Surrogate-model predictions

Q: What does estimated HSE06 give for the complex formed by S on the O site and Ge on the La site (S_O–Ge_La) in A-type La2O3?
A: The Eb for neutral defects (energy cost of separating the pair) is 1.19 eV.